Surrogate-model predictions

| compound | space group | system | method | remark | result |
|---|---|---|---|---|---|
| ZrSiO4 | I41/amd | silicon vacancy next to a silicon vacancy | ML-predicted HSE06 | shallow levels aren't counted | transition level above valence band (-2/-4) 3.25 eV |
| zinc-blende GaAs | - | 1NN complex of a single As atom replacing Ga with Lu on the Ga sublattice | ML-predicted HSE06 | shallow levels aren't counted | transition level above valence band (+1/0) 0.77 eV |
| α-GaN | - | Ca_Ga-Nb_Ga complex | ML-estimated HSE06 | shallow levels aren't counted | ε(+1/0) referenced to the valence band edge 2.61 eV |
| rutile GeO2 | - | N at a site normally held by O and K at an interstitial site on neighbouring sites | estimated HSE06 | shallow levels aren't counted | transition level above valence band (+1/0) 1.66 eV |
| α-quartz SiO2 | P3221 | Y occupying one Si site paired with substitutional Y on the Si site at nearest-neighbour distance | estimated HSE06 | shallow levels aren't counted | transition level above valence band (-1/-2) 3.65 eV |
| β-Si3N4 | - | nearest-neighbor pair of zirconium replacing a silicon atom and selenium on the nitrogen site | ML-predicted HSE06 | shallow levels aren't counted | energy of the -2/-3 transition above the valence band top 5.6 eV |
| MgO | Fm-3m | substitutional Sr on the Mg sublattice beside Na on the Mg site | estimated HSE06 | shallow levels aren't counted | transition level above valence band (0/-1) 0.66 eV |
| m-ZrO2 | - | C on Zr's site next to Ta on Zr's site | estimated HSE06 | shallow levels aren't counted | -1/-3 level relative to the VBM 4.6 eV |
| cassiterite (SnO2) | - | C_O substitutional defect immediately neighbouring one Al atom in place of a host Sn atom | ML-predicted HSE06 | shallow levels aren't counted | +3/+1 charge-state transition energy above the VBM 2.03 eV |
| rhombohedral LaAlO3 | - | La on O's site next to Zr on Al's site | ML-predicted HSE06 | shallow levels aren't counted | +4/+2 level relative to the VBM 2.99 eV |
| hexagonal BN | - | complex of one F atom in place of a host N atom and a single C atom replacing B at nearest-neighbour separation | ML-predicted HSE06 | shallow levels aren't counted | thermodynamic +2/+1 level above the valence band 0.92 eV |
| wurtzite AlN | - | Mo on Al's site next to Sn on Al's site | ML-estimated HSE06 | shallow levels aren't counted | 0/-1 level relative to the VBM 4.31 eV |